Estimates, from a fitted model

Each compound, then its ML-estimated ΔH_f [eV per atom]
Eu2In12PbO22 is -2.11
Na3Tl2As3 is -0.34
NbSc5 is -0.07
LiHgN is -0.02
Ba3MnH3Br5 is -1.73
ScCo2P is -0.89
BaCeMgO4 is -3.37
Sr2EuScCl4O15 is -1.45
As5Ir is -0.36
K2OsO3 is -1.49
Ga3SbO7 is -2.07
CuTaS3.85Se1.65H4 is -0.49
SrSe2O5 is -1.66
Tm4CoCd is -0.30
TaFe3 (Pm-3m) is -0.08
SeI4 is 0.03
RuRh3I9Br3 is -0.36
YCo is -0.17
KC3 is 0.11
Fe2GaTe is -0.18
Ni2Sb is -0.23
Li3TlN2 is -0.24
HO2Sb is -1.23
In2Cu2S5 is -0.55